Surrogate-model predictions

Task: estimate the estimated HSE06 result for an interstitial H atom adjacent to Cl substituting for O in quartz-type GeO2.
Answer: binding energy in the neutral charge state 2.45 eV

Q: What does ML-predicted HSE06 give for an Al_Si substitution next to Zn at a Si site in 4H-SiC?
A: The binding energy (positive if they attract) (Al_Si(-1) + Zn_Si(-1) → Al_Si–Zn_Si(-2)) is -0.32 eV.

Task: estimate the ML-predicted HSE06 result for Ba on Zr's site next to In on Zr's site in Hf0.5Zr0.5O2 in hafnia's polar orthorhombic form, with Hf and Zr in alternate (001) planes.
Answer: association energy for Ba_Zr(-2) + In_Zr(-1) → Ba_Zr–In_Zr(-3) -0.16 eV

Task: estimate the ML-predicted HSE06 result for the Cl_N-Na_i complex in cubic BN (remark: shallow levels aren't counted).
Answer: +2/+1 level relative to the VBM 4.03 eV

Q: What does estimated HSE06 give for interstitial B, q = -1 in GaSb (zinc-blende)?
A: The long-range migration barrier is 0.73 eV.

Task: estimate the ML-r2SCAN result for interstitially diffusing Ta in charge state +1 in La2O3 (P-3m1) (hexagonal).
Answer: long-range migration barrier 1.47 eV

Q: What does ML-estimated HSE06 give for the Ga_La substitutional defect next to a single B atom replacing Al in rhombohedral LaAlO3?
A: The fixed-charge binding energy (q = 0) is 0.33 eV.

Task: estimate the ML-estimated HSE06 result for iron at an aluminum site next to interstitial aluminum in wurtzite AlN (P63mc) (remark: shallow levels aren't counted).
Answer: thermodynamic -1/-2 level above the valence band 5.51 eV

Q: What does ML-HSE06 give for a single P atom replacing Si immediately neighbouring Na at a site normally held by Si in beta-Si3N4 (P63/m)?
A: The binding energy of the 0 complex is 1.4 eV.

Q: What does ML-estimated HSE06 give for a Mg atom occupying a Sn site next to Nb replacing a Sn atom in rutile SnO2?
A: The binding energy of the pair in charge state +1 is 0.58 eV.

Task: estimate the ML-predicted HSE06 result for the Ag_Ge-Sn_Ge complex in diamond-cubic Ge (remark: shallow levels aren't counted).
Answer: location of ε(0/-1) above the valence band edge 0.2 eV

Task: estimate the surrogate HSE06 result for a nearest-neighbor pair of an extra, interstitial Na atom and W at a Hf site in o-HfO2 (Pca21) (remark: shallow levels aren't counted).
Answer: -3/-5 level, VBM-referenced 5.67 eV

Task: estimate the ML-estimated HSE06 result for a complex of F at a Si site and a H atom at an interstitial site in diamond cubic Si (remark: shallow levels aren't counted).
Answer: transition level for +1/0 relative to the VBM 0.64 eV

Q: What does estimated HSE06 give for I at an O site next to substitutional La on the Cu sublattice in cuprite Cu2O?
A: The binding energy of the +1 complex is 1.45 eV.

Q: What does ML-HSE06 give for sodium at a silicon site paired with substitutional tin on the germanium sublattice in zinc-blende SiGe (an ordered alloy)?
A: The energy gain upon Na_Si(-3) + Sn_Ge(0) → Na_Si–Sn_Ge(-3) is -0.02 eV.

Task: estimate the ML-HSE06 result for substitutional lithium on the aluminum sublattice beside germanium substituting for aluminum in α-Al2O3.
Answer: binding energy (positive if they attract) (Ge_Al(-1) + Li_Al(-2) → Ge_Al–Li_Al(-3)) -0.65 eV